Estimates, from a fitted model

# ML-estimated highest phonon frequency ω_max [cm⁻¹]; ML-estimated bulk modulus [GPa]; ML-estimated hardness H [GPa]
Na2Cu3W5O19, 974 100 6.6
Nd0.7Lu0.3Ru3C [#221], 577 220 6.8
H3Yb, 1538 56 4.1
Pr3Al2I2, 282 44 2.7
Nd3AlTe6 [#18], 258 47 2.5
BeZn3S4, 535 80 3.2
KCoN2, 1117 50 3.8
ZnTeO4, 803 160 7.4
NdTm3Mg2S8, 356 71 3.4
NbC0.49O0.49, 644 260 12
NaAuTe5, 183 23 1.1
Si8H12N8O4.7S0.3, 2878 25 3.7
InAs0.95Sb0.05, 220 58 3.7
Zr(WSe4)2, 346 23 2.1
Ba3P2ZnO9, 1050 90 5.1
Cr7Br3F13, 558 35 3.8
KH6C4N7, 3453 16 1.3
KCuP3O9 [#2], 1302 33 5.9
Cd4Fe2Pd9O16, 627 180 6.2
ScTaCu2O6, 823 130 9
Cd2InSbO6, 686 160 6.8
InGaF6 [#148], 634 23 3.0
Sr0.99Mg0.01H2S2, 3044 21 1.2
Sc2Al6HgSb2C8, 904 120 8